rhombohedral CuGaO2(01-12) with a hexagonal TiB2(10-12) overlayer
functional: ML-r²SCAN+rVV10
remark: this method failed a lab check
W_sep: 2.58 J m⁻²

Fm-3m SrS(100) on 4H SiC(10-10)
functional: ML-r²SCAN+rVV10
remark: this method failed a lab check
W_sep: 1.05 J m⁻²

orthorhombic Si2N2O(110) with a tetragonal NbO2(101) overlayer
functional: ML-r²SCAN+rVV10
remark: this method failed a lab check
W_sep: 1.94 J m⁻²

cubic C(100) with a tetragonal Hf2Si(211) overlayer
functional: ML-r²SCAN+rVV10
remark: this method failed a lab check
W_sep: 4.51 J m⁻²

γ-Sr2GeSe4(010) with a cubic SrZrO3(110) overlayer, lattice match 3
functional: ML-r²SCAN+rVV10
remark: this method failed a lab check
W_sep: 0.87 J m⁻²

monoclinic Nb2O5(100) with an α-BiNbO4(010) overlayer
functional: ML-r²SCAN+rVV10
remark: this method failed a lab check
W_sep: 0.86 J m⁻²

CrB-type TaB(111) with a tetragonal Ta3B2(111) overlayer
functional: ML-r²SCAN+rVV10
remark: this method failed a lab check
W_sep: 5.84 J m⁻²

Pm-3m ThRh3(110) on Fm-3m PtSn2(111)
functional: ML-r²SCAN+rVV10
remark: this method failed a lab check
W_sep: 3.10 J m⁻²